Task: estimate the ML-r2SCAN+rVV10 result for R-3m Ba3As2O8(01-12) on Pnma GeSe(001) (remark: this method failed a lab check).
Answer: work of separation 0.49 J/m²

Q: What does ML-r2SCAN+rVV10 give for orthorhombic ZrGe2(010) on top of monoclinic NdS2(100) (remark: this method failed a lab check)?
A: The work of separation is 1.54 J/m².

Q: What does ML-r2SCAN+rVV10 give for cubic HfRu(110) on top of hexagonal Na3P(0001), fit 2 (remark: this method failed a lab check)?
A: The work of separation is 1.08 J/m².

Task: estimate the ML-r2SCAN+rVV10 result for Pnnm RuAs2(001) on Amm2 BaTiO3(100) (remark: this method failed a lab check).
Answer: work of separation 1.42 J/m²

Q: What does ML-r2SCAN+rVV10 give for P42/mnm MgF2(110) on P63/mmc MoTe2(0001) (remark: this method failed a lab check)?
A: The work of separation is 0.25 J/m².

Q: What does ML-r2SCAN+rVV10 give for Cmc21 MoP2(010) on P42/mnm MoO2(001), fit 4 (remark: this method failed a lab check)?
A: The work of separation is 1.42 J/m².

Task: estimate the ML-r2SCAN+rVV10 result for trigonal GeO2(10-10) on top of tetragonal CuBSe2(101), fit 2 (remark: this method failed a lab check).
Answer: work of separation 1.36 J/m²

Q: What does ML-r2SCAN+rVV10 give for P4mm BaTiO3(100) on P63mc AlN(10-10) (remark: this method failed a lab check)?
A: The work of separation is 2.23 J/m².

Q: What does ML-r2SCAN+rVV10 give for A15 Nb3Au(110) on top of cubic C(111) (remark: this method failed a lab check)?
A: The work of separation is 6.30 J/m².

Q: What does ML-r2SCAN+rVV10 give for orthorhombic CsS(101) on top of cubic RbBr(110) (remark: this method failed a lab check)?
A: The work of separation is 0.28 J/m².

Q: What does ML-r2SCAN+rVV10 give for pyrochlore Gd2Ti2O7(110) on top of orthorhombic P2O5(100) (remark: this method failed a lab check)?
A: The work of separation is 0.46 J/m².

Q: What does ML-r2SCAN+rVV10 give for Pmmn RuB2(001) on F-43m BeTe(110) (remark: this method failed a lab check)?
A: The work of separation is 1.47 J/m².

Q: What does ML-r2SCAN+rVV10 give for Fm-3m Pt(110) on F-43m CuCl(100) (remark: this method failed a lab check)?
A: The work of separation is 1.67 J/m².

Q: What does ML-r2SCAN+rVV10 give for cubic Rb3AuO(100) on top of delafossite PtCoO2(0001), fit 4 (remark: this method failed a lab check)?
A: The work of separation is 2.29 J/m².

Task: estimate the ML-r2SCAN+rVV10 result for I4/mmm Ca4Bi2O(001) on Fm-3m YSb(100) (remark: this method failed a lab check).
Answer: work of separation 0.81 J/m²

Q: What does ML-r2SCAN+rVV10 give for tetragonal FePd(100) on top of SiO2(100) [P41212] (remark: this method failed a lab check)?
A: The work of separation is 2.61 J/m².

Q: What does ML-r2SCAN+rVV10 give for tetragonal MgH2(100) on top of cubic GaAs(110) (remark: this method failed a lab check)?
A: The work of separation is 0.81 J/m².

Q: What does ML-r2SCAN+rVV10 give for tetragonal Y2Ge2O7(100) on top of fcc Cu(111) (remark: this method failed a lab check)?
A: The work of separation is 1.26 J/m².

Q: What does ML-r2SCAN+rVV10 give for ε-Cu15Si4(110) on top of rhombohedral BaSiF6(10-10) (remark: this method failed a lab check)?
A: The work of separation is 0.40 J/m².

Task: estimate the ML-r2SCAN+rVV10 result for I-4 ZnAl2Se4(100) on R-3m Bi2GeTe4(0001) (remark: this method failed a lab check).
Answer: work of separation 0.14 J/m²

Task: estimate the ML-r2SCAN+rVV10 result for hexagonal VB2(10-12) on top of orthorhombic Ca3GeO(110) (remark: this method failed a lab check).
Answer: work of separation 2.27 J/m²

Q: What does ML-r2SCAN+rVV10 give for bcc Nb(100) on top of cubic AlP(110) (remark: this method failed a lab check)?
A: The work of separation is 2.83 J/m².

Task: estimate the ML-r2SCAN+rVV10 result for Pnma BaCO3(001) on P-3m1 BaMg2Sb2(0001) (remark: this method failed a lab check).
Answer: work of separation 0.73 J/m²

Q: What does ML-r2SCAN+rVV10 give for Fm-3m PbF2(111) on I4122 CdAs2(100) (remark: this method failed a lab check)?
A: The work of separation is 0.53 J/m².

Task: estimate the ML-r2SCAN+rVV10 result for hexagonal LiPd(0001) on top of fcc Cu(100) (remark: this method failed a lab check).
Answer: work of separation 3.08 J/m²

Task: estimate the ML-r2SCAN+rVV10 result for AlB2-type YSi2(10-10) on top of orthorhombic RuSb2(010) (remark: this method failed a lab check).
Answer: work of separation 1.47 J/m²

Q: What does ML-r2SCAN+rVV10 give for fluorite-type NiSi2(111) on top of orthorhombic InS(101) (remark: this method failed a lab check)?
A: The work of separation is 0.98 J/m².

Task: estimate the ML-r2SCAN+rVV10 result for trigonal La2O3(0001) on top of hexagonal GaS(0001) (remark: this method failed a lab check).
Answer: work of separation 0.33 J/m²

Q: What does ML-r2SCAN+rVV10 give for cubic CaO(100) on top of orthorhombic RuGa2(010) (remark: this method failed a lab check)?
A: The work of separation is 0.85 J/m².

Q: What does ML-r2SCAN+rVV10 give for Pbcn W2C(010) on Fm-3m Al(111) (remark: this method failed a lab check)?
A: The work of separation is 3.97 J/m².

Task: estimate the ML-r2SCAN+rVV10 result for tetragonal InGaP2(112) [zincblende (110)] on top of tetragonal CuAlS2(101), fit 3 (remark: this method failed a lab check).
Answer: work of separation 0.85 J/m²

Q: What does ML-r2SCAN+rVV10 give for tetragonal Ni2B(101) on top of α-AlAsO4(0001) (remark: this method failed a lab check)?
A: The work of separation is 1.51 J/m².